# Approximate values from a learned model for known or invented materials

At the ML-r2SCAN meta-GGA level, a Sc5Si3/Si (001) Schottky junction, with Ca segregation shows a γ_int of 0.66 J m⁻². At the ML-r²SCAN+rVV10 level, P63/mmc La(0001) on R-3m CsICl2(01-12) (remark: this method failed a lab check) shows a work of separation per unit area of 2.48 J m⁻². According to ML-HSE06 + spin-orbit coupling, the interface of InAsP (P content 31.25%) with In0.625Al0.1875Ga0.1875As0.375Sb0.625 (substrate: In0.125Al0.875Sb(001)) (remark: this method failed a lab check) has a conduction band offset ΔEc (positive if lower in the first layer) of 0.44 eV. According to ML-r²SCAN+rVV10, the (100) surface plane of cubic strontium yttrium nitride (SrYN) (space group F-43m, #216) has a work function φ of 2.64 eV. At the ML-r2SCAN meta-GGA level, monoclinic calcium ruthenium antimonide (Ca2RuSb3) (space group Cm, #8) shows a shear modulus G of 21.7 GPa. At the ML-HSE06 hybrid DFT level, the (10-11) surface plane of hexagonal lithium magnesium ruthenium hydride (LiMg4Ru2H13) (space group P63/mmc, #194) (from the bulk band edges) shows an ionisation energy of 6.24 eV. According to ML-r2SCAN meta-GGA, the (100) surface of Cs(NH3)2NH2 (space group C2221) has an ionisation energy of 3.55 eV. At the ML-r²SCAN+rVV10 with HSE06 band edges level, a K vacancy defect (Vac(K)) in monoclinic rubidium potassium telluride (RbK5Te3) (space group C2/c, #15) (at the defect's most favorable μ limit) (remark: further charges may be stable) shows a formation energy (EF = Eg/2) of 0.64 eV.